Neural-network predictions for materials that may not exist.

We ran ML-r2SCAN on KNa2PO4 (I-42m) and found that its cohesive energy of the solid is 4.54 eV per atom.

When La2Ir4SnAs3 (P-4m2) is calculated with ML-r2SCAN, the cohesive energy of the solid is 5.62 eV per atom.

When SrInZr2N4 (R-3m) is calculated with ML-r2SCAN, the cohesive energy of the solid is 5.57 eV per atom.

We ran ML-r2SCAN on Ca2MgW18S24 (Cm) and found that its cohesive energy of the solid is 5.74 eV per atom.

When Pb2Te2Se3 (P-1) is calculated with ML-r2SCAN+rVV10, the cohesive energy of the solid is 3.06 eV per atom.

When As2Ba3In4 (P21/c) is calculated with ML-r2SCAN+rVV10, the cohesive energy of the solid is 3.39 eV per atom.

We ran ML-r2SCAN on Er3Zr2Mn3Ni10P7 (Pnma) and found that its cohesive energy of the solid is 5.14 eV per atom.

We ran ML-r2SCAN on Sc8CSe3S3 (R-3m) and found that its cohesive energy of the solid is 5.44 eV per atom.

We ran ML-r2SCAN on CaCoIrSi2 (I-4m2) and found that its cohesive energy of the solid is 5.48 eV per atom.

We ran ML-r2SCAN on La5Mg4Ag4 (I4/m) and found that its cohesive energy of the solid is 3.12 eV per atom.

When Rh2GaGe2 (P63/mmc) is calculated with ML-r2SCAN, the cohesive energy of the solid is 4.71 eV per atom.

We ran ML-r2SCAN on Al5V7FeCo6Sn (Immm) and found that its cohesive energy of the solid is 4.63 eV per atom.

When LaBi3O6 (Im-3m) is calculated with ML-r2SCAN, the cohesive energy of the solid is 4.56 eV per atom.

We ran ML-r2SCAN on La3CuPd2 (P4/mmm) and found that its cohesive energy of the solid is 4.54 eV per atom.

We ran ML-r2SCAN on Zr3Pt2Zn3 (P-62m) and found that its cohesive energy of the solid is 4.77 eV per atom.

We ran ML-r2SCAN+rVV10 on InBi3O6 (P2/c) and found that its cohesive energy of the solid is 4.16 eV per atom.

We ran ML-r2SCAN+rVV10 on Ti2SO6 (P21/c) and found that its cohesive energy of the solid is 5.86 eV per atom.

We ran ML-r2SCAN on Nb4InZn5 (P4/mmm) and found that its cohesive energy of the solid is 3.65 eV per atom.

When GdZn4GaO8 (P21) is calculated with ML-r2SCAN, the cohesive energy of the solid is 4.49 eV per atom.

We ran ML-r2SCAN on YFeRh2 (R-3m) and found that its cohesive energy of the solid is 5.43 eV per atom.

We ran ML-r2SCAN on Mg6AgAl (I4/mmm) and found that its cohesive energy of the solid is 2.09 eV per atom.

When Y2Au3Ga4Al (P-4m2) is calculated with ML-r2SCAN, the cohesive energy of the solid is 4.03 eV per atom.

We ran ML-r2SCAN on Ca5Nb3 (C2/m) and found that its cohesive energy of the solid is 3.47 eV per atom.

We ran ML-r2SCAN+rVV10 on Pb3Al2S6 (R3) and found that its cohesive energy of the solid is 4.05 eV per atom.